Estimates, from a fitted model

Columns: ML-estimated formation enthalpy [eV per atom]; ML-estimated average volume per atom [Å^3]
uranium oxide (U2O3) -3.39 14.75
U3Pb5 intermetallic -0.13 27.6
calcium uranium oxide (CaU3O10) -3.29 14.84
ThLi5 intermetallic 0.03 23.3
uranium titanium oxide (U0.76Ti2.24O6) -3.39 11.80
titanium uranium oxide (Ti1.34U1.66O6) -3.54 12.54
Fddd GeH4O10U2 -2.24 12.84
Mn4Sb6Te16U -0.34 30.0
Cs2NaGdPuI8 -1.62 44.3
TiU -0.05 19.72
cesium rubidium plutonium chloride (Cs2RbPuCl6) -2.37 36.9
ThCo2 intermetallic -0.25 16.50
americium bromide (AmBr3) -2.00 29.6
lanthanum uranium oxide (La0.84U2.16O6) -3.78 14.08
Th2Rh intermetallic -0.65 26.6
thorium titanium oxide (ThTiO4) -3.74 13.19
CsIr4Nd4O17Pa -2.42 13.72
thorium oxide (ThO) -3.09 16.29
U3Sn intermetallic -0.17 23.6
thorium zirconium oxide (ThZr2O6) -3.92 12.94
Th5Si3 -0.72 25.9
uranium nickel oxide (UNi2O5) (C2/m) -2.28 11.70
UIn2.82Sn0.18 intermetallic -0.28 24.7
thorium carbide (Th2C3) -0.46 16.34